A fitted model's guesses for materials that may not exist (not first-principles results).

GaP1−xSbx (x = 0.75)/CdS1−xSex (x = 0.125) heterostructure grown on In0.875Al0.125P(001) | ML-HSE06 + SOC (remark: this method failed a lab check) | band offset CBM(CdS0.875Se0.125) − CBM(GaP0.25Sb0.75) -0.76 eV
Zr2NiRh (Pmmn, #59) | ML-r²SCAN | compression modulus 156 GPa
B2AsP (Cmmm, #65), H_{i} | an ML model of the study of a defect (r²SCAN, against HSE06's band edges) (remark: further charges may be stable) | defect formation energy at mid-gap under the most favorable growth conditions 2.64 eV
Yb/H-terminated diamond(100) interface | ML-r²SCAN with HSE06 band edges (remark: this method failed a lab check) | Schottky barrier height for electrons 3.64 eV
Rb2Rh2US6 (C2/m, #12), Br_{S} | ML-r²SCAN+rVV10 with HSE06 band edges (remark: further charges may be stable) | (0/1+) donor level above the valence band 1.25 eV
VRh3/H-terminated diamond(111) interface | ML-r²SCAN | areal energy density of the interface 1.31 J m-2
amorphous Bi0.9Al0.1O1.5 | ML-r²SCAN with HSE06's shift (remark: a learned potential made the glass; this method failed a lab check) | estimated band gap energy by the Tauc method 3.05 eV
monolayer ZrS2/PtTe | ML-r²SCAN+rVV10 with HSE06 band edges (remark: this method failed a lab check) | Schottky barrier height for electrons 0.29 eV
Y2MgSnO6 (R3, #146) | ML-r²SCAN, with HSE06's ε∞ | static k value 13.3
O3SrRh2 (10-11) (P6/mmm, #191) | ML-r²SCAN | electron work function 3.83 eV
Ba2Sb2Te3 (R-3m), (01-15) surface | ML-r²SCAN+rVV10 | surface energy γ 0.32 J m-2
Pb2CdI6 (P-31m, #162) | ML-r²SCAN+rVV10 | estimated band gap E_g 2.62 eV
amorphous SiAlZrSrOxNy (Si:Al:Zr:Sr = 48:19:19:14, O:N = 56:44) | ML-r²SCAN (remark: a learned potential made the glass) | ε_s 11.4
Pnma PdGe(101) on I-42d AgInSe2(101) | ML-r²SCAN+rVV10 (remark: this method failed a lab check) | work of separation (WoS) 1.17 J m-2
Immm RbO(001) on I-42d CuAlS2(110) | ML-r²SCAN+rVV10 with HSE06 band edges | band offset VBM(RbO) − VBM(CuAlS2) 1.82 eV
ZnAl (P-6m2), (11-22) surface | ML-r²SCAN | r²SCAN adsorption energy of NH3 -0.69 eV
amorphous Ta0.64Si0.28Sr0.08O2.24 | ML-r²SCAN+rVV10 (remark: a learned potential made the glass) | E_form -3.04 eV per atom
YMnSb3 (Pbcm) | ML-r²SCAN+rVV10 | shear modulus of elasticity 36.8 GPa
Ge4TeSO14 (P2_1, #4) | ML-r²SCAN+rVV10 | estimated band gap E_g 2.97 eV
Fr3Bi9Te10Pb4 (P1, #1) | ML-r²SCAN | electronic contribution to the dielectric constant from r2SCAN 14.3
BaSrMg2Ge2 (P4mm, #99) | ML-r²SCAN | plasma frequency 0.83 eV
monolayer PdS2/ZrSiSe | ML-r²SCAN+rVV10 | unrelaxed work of adhesion 0.28 J m-2
Li2Mg2Ge5O13 (P-3m1, #164) | ML-r²SCAN | electronic contribution to the dielectric constant from r2SCAN 3.28
CdSiSb2 (I-42d, #122), Lu_{Cd} | ML-r²SCAN+rVV10 with HSE06 band edges (remark: further charges may be stable) | (0/1+) donor level above the valence band 0.91 eV
CuAlSeS (I212121), at 300 K | ML-r²SCAN | κ_lat without phonon-isotope scattering 5.0 W/mK
barium hexathiohypodiphosphate (P-1, #2) | ML-r²SCAN+rVV10 | shear modulus of elasticity 13.6 GPa
Ca2GeCoO6 (P2_1/c, #14) | ML-r²SCAN+U | compression modulus 184 GPa
amorphous Fe0.43Bi0.26Zr0.18Co0.13 | ML-r²SCAN (remark: a learned potential made the glass) | E_form 0.10 eV per atom
YCuSi (I4_1md, #109) | ML-r²SCAN | shear modulus of elasticity 53 GPa
Al2O3 covered by largely disordered Hf3Ca | ML-r²SCAN (remark: a learned potential made the glass; this method failed a lab check) | effective work function (EWF) 3.32 eV
Al0.9Y0.1O1.5 deposited on Si | ML-r²SCAN with hybrid band edges (remark: a learned potential made the glass; this method failed a lab check) | conduction band discontinuity (barrier for electrons) 1.59 eV
Be(10-10) (P6_3/mmc)/LaCuOSe(102) (P4/nmm) | ML-r²SCAN+rVV10 with HSE06 band edges (remark: this method failed a lab check) | Schottky barrier height for electrons 1.59 eV